Surrogate-model predictions

| crystal | case | functional | fixed-charge binding energy (q = +1) [eV] |
|---|---|---|---|
| wurtzite GaN | Cl on N's site next to interstitial H | surrogate HSE06 | 1.7 |